crystal, functional, remark, hole barrier from the first layer into the second [eV]
AlP0.0625As0.9375/In0.3125Al0.6875As0.8125P0.1875 on a (110) Al0.6875Ga0.3125As substrate, ML-HSE06 with spin–orbit coupling, this method failed a lab check, -0.27
InAs/In0.6875Al0.3125As0.125P0.875 on a (001) In0.0625Al0.9375Sb substrate, ML-HSE06 with spin–orbit coupling, this method failed a lab check, 0.19
In0.5Ga0.5As0.9375Sb0.0625/Zn0.125Cd0.8125Mg0.0625Se on Si0.375Ge0.625(001), ML-HSE06 with spin–orbit coupling, this method failed a lab check, 0.98
InP0.875As0.125/GaSb0.25As0.75 on a (001) In0.125Ga0.875As substrate, ML-HSE06 with spin–orbit coupling, this method failed a lab check, -0.54
Si0.25Ge0.71875Sn0.03125/Ga0.0625Al0.9375As on a (001) Si0.4375Ge0.5625 substrate, ML-HSE06 with spin–orbit coupling, this method failed a lab check, 0.99
Cd0.5Zn0.5S/In0.4375Al0.5Ga0.0625As0.75P0.25 on a (001) In0.475Al0.525As substrate, ML-HSE06 with spin–orbit coupling, this method failed a lab check, -0.97
Mg0.375Zn0.625S/In0.875Al0.125As0.8125P0.1875 on a (001) InP substrate, ML-HSE06 with spin–orbit coupling, this method failed a lab check, -1.42
ZnSe0.25S0.75/Mg0.6875Hg0.3125S on a (001) ZnS substrate, ML-HSE06 with spin–orbit coupling, this method failed a lab check, 0.34